| compound | space group | case | functional | remark | result |
|---|---|---|---|---|---|
| interface of Ba0.5Pb0.5Hf0.25Ti0.75O3 with PbTiO3, strained to NdScO3 (001) | - | - | an ML model of a dielectric-dependent hybrid with spin–orbit coupling | this method failed a lab check | ΔEv (Ba0.5Pb0.5Hf0.25Ti0.75O3 relative to PbTiO3) -0.49 eV |
| AlAsIn2Se3 | P1, triclinic | - | ML-HSE06 | - | predicted Eg 1.70 eV |
| Ba4Zn4Ge19 (barium zinc germanide) | R3c, rhombohedral | lithium atom occupying a zinc lattice site | an ML model of the study of a defect (r2SCAN, against HSE06's band edges) | further charges may be stable | energy of formation of the defect with the Fermi energy at the gap centre, in the growth limit that favours it 0.08 eV |
| HfN(100)/ML PdS2 junction | - | - | ML-r2SCAN+rVV10 | - | work of adhesion W_adh for rigid separation 3.61 J/m^2 |
| InTa3N6 (indium tantalum nitride) | Pbcm, orthorhombic | - | ML-r2SCAN | - | E_f -0.89 eV per atom |
| amorphous N88As8Ca4 oxide | - | - | ML-r2SCAN with HSE06's shift | a learned potential made the glass; this method failed a lab check | predicted Tauc gap energy ET 4.43 eV |
| interface of Ge with SiGe (Ge fraction 0.71875), strained to Si0.71875Ge0.28125 (001) | - | - | ML-HSE06 with spin–orbit coupling | this method failed a lab check | ΔEv (Ge relative to Si0.28125Ge0.71875) 0.30 eV |
| Nb impurity in Al at T = 850 K | - | - | ML-r2SCAN | - | grain-boundary segregation free energy ΔG_seg -0.36 eV |
| Cd4Nb2WO12 | R-3 | temperature: 300 | ML-r2SCAN | - | average lattice thermal conductivity κL at 300 K without isotope scattering (Boltzmann transport equation, r2SCAN) 2.39 W/mK |
| glassy Nb20Se29Si24Te27 | - | - | ML-r2SCAN | a learned potential made the glass | static dielectric constant ε0 12.7 |
| La2IrAu | P21/m | (100) surface | ML-r2SCAN | - | workfunction 2.63 eV |
| glassy Ge28S16Se56 | - | - | ML-r2SCAN | a learned potential made the glass | static dielectric constant ε0 7.43 |